Task: estimate the ML-r2SCAN with HSE06 band edges result for YIn3 on SiGe(001) (remark: this method failed a lab check).
Answer: electron injection barrier 0.34 eV

Task: estimate the ML-r2SCAN result for a dilute Si dopant in A15 niobium metal.
Answer: solution energy referenced to the solute's elemental chemical potential -1.31 eV

Task: estimate the ML-r2SCAN+rVV10 with HSE06 band edges result for PrScO₃ (100) with a TaAs (001) overlayer (remark: this method failed a lab check; 4f levels left out).
Answer: electron injection barrier 1.69 eV

Q: What does ML-HSE06 give for Ba3 Hf5 Mo9 O23 S2 (P-1, No. 2)?
A: The predicted energy band gap is 2.12 eV.

Q: What does ML-r2SCAN give for SnO₂–WO₃–ZnO–Ga₂O₃ glass (34.7 mol% SnO₂, 33.7 mol% WO₃, 26.3 mol% ZnO, 5.3 mol% Ga₂O₃) (remark: a learned potential made the glass)?
A: The static dielectric constant ε_0 is 12.8.

Task: estimate the ML-r2SCAN+rVV10, quasi-harmonic to first order result for Ag1 C2 Co1 Cs1 O4 (Ima2, No. 46).
Answer: mean linear thermal expansion coefficient at 300 K from r2SCAN 16.2 ppm/K

Task: estimate the ML-r2SCAN+rVV10 with HSE06 band edges result for monolayer BiOBr/ZrSiSe (remark: this method failed a lab check).
Answer: electron injection barrier 0.06 eV

Task: estimate the ML-r2SCAN result for Ga1 Li2 O4 Tl1 (I-42m, No. 121).
Answer: formation energy per atom -1.72 eV per atom

Q: What does ML-r2SCAN give for Ag1 As1 Hg2 O4 (Pbam, No. 55)?
A: The predicted energy band gap is 1.13 eV.

Q: What does ML-HSE06 give for the (130) face of Ca4 In6 O13 (Iba2, No. 45) (from the bulk band edges)?
A: The valence band maximum below the vacuum level is 5.66 eV.

Task: estimate the ML-r2SCAN+rVV10 result for TiN (001) in contact with X2 oxyorthosilicate-structured Y₂SiO₅ (−111) (remark: this method failed a lab check).
Answer: W_sep 1.16 J/m²

Q: What does ML-r2SCAN give for the (10-14) face of Ag1 B1 Cu5 La1 Zn3 (P3m1, No. 156)?
A: The surface energy γ is 1.26 J/m².

Q: What does ML-HSE06 give for Cr2 O4 Rh1 (I-4m2, No. 119)?
A: The predicted energy band gap is 1.82 eV.

Task: estimate the ML-r2SCAN result for Re₃Ir/a-HfO₂, interfacial oxygen 4.5 nm⁻² (remark: a learned potential made the glass; this method failed a lab check).
Answer: effective gate work function φ_m,eff 4.72 eV

Q: What does ML-r2SCAN give for a Nb₃Sn contact to ZnS (001)?
A: The γ_int is 0.50 J/m².

Task: estimate the ML-r2SCAN result for a Ru₂Si contact to BAs (110).
Answer: γ_int 1.27 J/m²